Values estimated by a neural network for known or invented materials (not calculations)

Crystal & Space group & System & Theory & Remark & Result \\
\hline
amorphous Ga25Te75 & - & - & ML-r²SCAN with HSE06's shift & a learned potential made the glass; this method failed a lab check & predicted E$_{g}$ (Tauc) 0.72 eV \\
InGaP$_{2}$(100) (P-4m2) [zincblende (110)]/SnO$_{2}$(101) (P4$_{2}$/mnm) stack & - & - & ML-r²SCAN+rVV10 with HSE06 band edges & - & band offset VBM(film) − VBM(substrate) 2.41 eV \\
RbAgHfS$_{3}$ & P2$_{1}$/m, monoclinic & - & ML-HSE06 hybrid DFT & - & predicted bandgap 1.86 eV \\
face-centered cubic palladium & - & dilute limit of Mn doping & ML-r2SCAN meta-GGA & - & ΔH$_{sol}$ (elemental solute reference) -1.64 eV \\